# ML estimates for possibly hypothetical materials (not first-principles results)

ML-r2SCAN+rVV10 with HSE06 band edges predicts that P312 SrGeTeO6(11-20) grown on P-3m1 SrMg2N2(10-11) has a valence band lineup (SrGeTeO6 measured from SrMg2N2) of -3.00 eV.

ML-r2SCAN+rVV10 with HSE06 band edges gives Fm-3m PbF2(111) grown on P21/m V2O5(001) a valence band lineup (PbF2 measured from V2O5) of 1.84 eV.

ML-r2SCAN+rVV10 with HSE06 band edges predicts that F-43m NbRuSb(110) on P21/c Sr2B2O5(001) has a valence band lineup (NbRuSb measured from Sr2B2O5) of 3.99 eV.

ML-r2SCAN+rVV10 with HSE06 band edges predicts that Fd-3m Si(100) grown on Cmcm SnSe(010) has a valence band lineup (Si measured from SnSe) of -0.25 eV.

ML-r2SCAN+rVV10 with HSE06 band edges predicts that I-42d SiO2(100) on Aea2 Si2CN4(100) has a valence band lineup (SiO2 measured from Si2CN4) of -2.07 eV.

ML-r2SCAN+rVV10 with HSE06 band edges predicts that Fm-3m CaS(100) grown on Imma Zn2SnO4(001) [spinel (100)] has a valence band lineup (CaS measured from Zn2SnO4) of 1.24 eV.

ML-r2SCAN+rVV10 with HSE06 band edges predicts that R-3m Bi2Te3(0001) grown on P4/nmm SmSF(001) (remark: 4f levels left out) has a valence band lineup (Bi2Te3 measured from SmSF) of 1.40 eV.

ML-r2SCAN+rVV10 with HSE06 band edges predicts that I4/mmm Ba2ZrO4(110) on Cmcm Ta3N5(110) has a valence band lineup (Ba2ZrO4 measured from Ta3N5) of -1.49 eV.

ML-r2SCAN+rVV10 with HSE06 band edges predicts that P42/mnm ZnF2(100) grown on Pa-3 PtAs2(100) has a valence band lineup (ZnF2 measured from PtAs2) of -4.01 eV.

ML-r2SCAN+rVV10 with HSE06 band edges gives P-3m1 MgO2H2(0001) grown on Fm-3m GeTe(100) a valence band lineup (MgO2H2 measured from GeTe) of -1.26 eV.

ML-r2SCAN+rVV10 with HSE06 band edges predicts that R-3m RbNdSe2(10-14) grown on P42/mnm ZnF2(110) (remark: 4f levels left out) has a valence band lineup (RbNdSe2 measured from ZnF2) of 4.19 eV.

ML-r2SCAN+rVV10 with HSE06 band edges gives Fd-3m La2Hf2O7(110) grown on Cm ScAl3N4(010) [wurtzite (11-20)] a valence band lineup (La2Hf2O7 measured from ScAl3N4) of -1.01 eV.

ML-r2SCAN+rVV10 with HSE06 band edges predicts that C2/c Bi2Se3O10(11-1) grown on Fm-3m RbH(100) has a valence band lineup (Bi2Se3O10 measured from RbH) of -2.24 eV.

ML-r2SCAN+rVV10 with HSE06 band edges predicts that I41/a CaMoO4(001) grown on P-421m BaS3(001) has a valence band lineup (CaMoO4 measured from BaS3) of -2.37 eV.

ML-r2SCAN+rVV10 with HSE06 band edges gives P63mc AlN(10-10) grown on P-4m2 AlGaAs2(100) [zincblende (110)] a valence band lineup (AlN measured from AlGaAs2) of -2.24 eV.

ML-r2SCAN+rVV10 with HSE06 band edges predicts that Pnma SnS(100) on Fd-3m Ge(110) has a valence band lineup (SnS measured from Ge) of -0.77 eV.